Estimates, from a fitted model

<!-- La1 Rh1 (Pm-3m) ML-estimated C44: 26.1 GPa -->

<!-- W0.97V0.03Te2 [Pmn21] ML-estimated work function: 4.5 electron volts -->

<!-- Pa-3 Eu3Cr2O6 ML-estimated refractive index: 2.23 -->

<!-- Sr0.081Mg0.0276Al1.9Zn0.0414Fe2.925Si3O12 ML-estimated shear modulus: 101 GPa -->